- Ru (10-11)/1L ZrS3 contact: ML-r2SCAN+rVV10 energy per unit area to separate the interface into unrelaxed slabs 4.2 J/m^2
- monolayer MoS2 on In(001): ML-r2SCAN+rVV10 energy per unit area to separate the interface into unrelaxed slabs 0.4 J/m^2
- Ti2CCl2/1L Sb2Te3 contact: ML-r2SCAN+rVV10 energy per unit area to separate the interface into unrelaxed slabs 0.2 J/m^2
- Ta (100)/1L GaS contact: ML-r2SCAN+rVV10 energy per unit area to separate the interface into unrelaxed slabs 6.1 J/m^2
- In (001)/1L WS2 contact: ML-r2SCAN+rVV10 energy per unit area to separate the interface into unrelaxed slabs 0.4 J/m^2
- PdBi2/1L MoS2 contact: ML-r2SCAN+rVV10 energy per unit area to separate the interface into unrelaxed slabs 0.4 J/m^2
- Os (10-10)/1L PbI2 contact: ML-r2SCAN+rVV10 energy per unit area to separate the interface into unrelaxed slabs 0.8 J/m^2
- NiSi2 (110)/1L GaTe contact: ML-r2SCAN+rVV10 energy per unit area to separate the interface into unrelaxed slabs 0.3 J/m^2